Calculated results with some random noise added

Task: estimate the approximate HSE06 result for B on Si's site next to Te on Si's site in diamond cubic Si [Fd-3m].
Answer: binding energy Eb (Fermi level at the valence band maximum, isolated defects minus complex) 0.9 eV